A fitted model's guesses for materials that may not exist (not simulated directly).

We ran ML-r²SCAN on Er6MnBi2 (P-62m) and found that its negative ratio of transverse to axial strain is 0.242.